Crystal & Symmetry & Theory & Volume [Å³/atom] \\
\hline
hexagonal Mn4Cd3B6 & #187 & ML-r2SCAN meta-GGA & 11 \\